Surrogate-model predictions

m-HfO2, Te on O's site next to interstitial N by surrogate HSE06 => binding energy (positive if they attract) (between neutral defects) 0.65 eV
HfZrO4 (space group Pc), C_Zr substitution next to Si at a Hf site, an ordered alloy by ML-HSE06 => Fermi-level-dependent binding energy at the conduction band's bottom 0.09 eV
hexagonal La2O3, Sr on La's site next to interstitial Cl by ML-estimated HSE06 => binding energy associated with Sr_La(-1) + Cl_i(0) → Sr_La–Cl_i(-1) 0.29 eV
2H-WS2 (space group P63/mmc), C on S's site next to interstitial vanadium (V, which isn't a vacancy) by surrogate HSE06 => complex binding energy (isolated defects minus complex) for C_S[−1] + vanadium_i[0] ⇌ (C_S-vanadium_i)[−1] 2.03 eV
wurtzite AlN (space group P63mc), In on Al's site next to Lu on Al's site by ML-HSE06 => binding energy for E_F pinned at the conduction band's bottom -0.08 eV
hafnon (HfSiO4), complex of Ga on the Hf site and Sn on the Hf site by surrogate HSE06 => pair binding energy (Ga_Hf(-1) + Sn_Hf(-2) → Ga_Hf–Sn_Hf(-3)) -0.29 eV
crystalline InGaZnO4, with Ga and Zn ordered in rows, nearest-neighbour pair of the Ga monovacancy and a vacancy on the Zn sublattice by surrogate HSE06 (remark: shallow levels aren't counted) => position of the -1/-2 level above the VBM 1.55 eV
Si-I, complex of a single O atom replacing Si and the As_Si substitutional defect at nearest-neighbour separation by ML-estimated HSE06 => binding energy (positive if they attract) (Fermi level at mid-gap) 1.21 eV
4H-SiC, nearest-neighbour pair of the Mn interstitial and one F atom in place of a host C atom by ML-predicted HSE06 => binding energy (positive if they attract) (F_C(+1) + Mn_i(+1) → F_C–Mn_i(+2)) 1.18 eV
rock-salt TiN, vacancy-mediated Pt_N (V_N partner) by ML-estimated r2SCAN => migration enthalpy 3.59 eV
cubic GaAs, nearest-neighbour configuration of an extra Co atom between lattice sites and a vacancy on the As sublattice by ML-predicted HSE06 => neutral complex dissociation energy 1.94 eV
wurtzite ZnO (space group P63mc), Ag_Zn-As_Zn pair by surrogate HSE06 (remark: shallow levels aren't counted) => position of the +1/0 level above the VBM 1.9 eV
hexagonal BN, interstitial Co next to interstitial Na by surrogate HSE06 => fixed-charge binding energy (q = +3) -1.5 eV
molybdenite (molybdenum disulphide) (space group P6₃/mmc), defect pair of vanadium in an interstitial position and Y replacing Mo by surrogate hybrid DFT (HSE06) => pair binding energy (neutral defects, positive if bound) 3.34 eV
zircon, ZrSiO4, C_O-Zn_Si complex by estimated HSE06 (remark: shallow levels aren't counted) => ε(-1/-2) − E_V 4.09 eV
alpha-CaF2, Al on Ca's site next to Sr on Ca's site by ML-HSE06 => neutral-state association energy 0.2 eV